Estimated by a model fitted to DFT

At the estimated DFT-HSE06 level, zinc interstitial migration in ordered zinc-blende In0.5Ga0.5As (q=0) shows a migration barrier of 0.6 eV.
According to ML-DFT-r2SCAN, diffusion of the Cl_{O}-V_{O} complex in rock-salt MgO (q=+1) has a migration barrier of 4.61 eV.
At the surrogate DFT-r2SCAN level, diffusion of the As_{O}-V_{O} complex in corundum Al2O3 (q=+1) shows a migration barrier of 2.9 eV.
At the surrogate DFT-r2SCAN level, diffusion of the La_{Si}-V_{Si} complex in 4H-SiC (q=0) shows a migration barrier of 4.76 eV.
At the estimated DFT-r2SCAN level, diffusion of the C_{O}-V_{O} complex in polar orthorhombic HfO2 (q=+2) shows a migration barrier of 1.35 eV.
At the ML-DFT-HSE06 level, nitrogen interstitial migration in rhombohedral LaAlO3 (q=+3) shows a migration barrier of 1.19 eV.
According to ML-predicted DFT-r2SCAN, diffusion of the Mg_{Si}-V_{Si} complex in C54 TiSi2 has a migration barrier of 1.17 eV.
At the surrogate DFT-r2SCAN level, Ru migration by the interstitial mechanism in ZrO2 (P42/nmc) (tetragonal, charge 0) shows a migration barrier of 1.79 eV.
At the ML-DFT-HSE06 level, Sb migration by the vacancy mechanism in In2O3 (Ia-3) (bixbyite, on In's site, paired with a vacancy of In, charge -1) shows a migration barrier of 2.84 eV.
At the ML-predicted DFT-HSE06 level, phosphorus interstitial migration in zinc-blende CdTe (q=+3) shows a migration barrier of 1.1 eV.
According to ML-estimated DFT-HSE06, Sn migration by the vacancy mechanism in CaF2 (Fm-3m) (fluorite-type, on Ca's site, paired with a vacancy of Ca, charge 0) has a migration barrier of 2.35 eV.
According to ML-estimated DFT-HSE06, tungsten interstitial migration in anatase TiO2 (q=+2) has a migration barrier of 1.82 eV.
According to ML-predicted DFT-r2SCAN, Cd migration by the vacancy mechanism in InP (F-43m) (zinc-blende, on In's site, paired with a vacancy of In, charge -4) has a migration barrier of 1.76 eV.
At the ML-estimated DFT-r2SCAN level, palladium interstitial migration in rutile GeO2 (q=+2) shows a migration barrier of 1.03 eV.
According to ML-DFT-r2SCAN, tin interstitial migration in bixbyite Sc2O3 (q=+4) has a migration barrier of 2.15 eV.
According to estimated DFT-r2SCAN, diffusion of the S_{O}-V_{O} complex in tetragonal SnO (q=0) has a migration barrier of 2 eV.